Machine-learning estimates, not calculations

According to ML-r2SCAN+rVV10, cubic Ca(100)/tetragonal RuO2(110) has an interface separation energy of 3.6 J m⁻².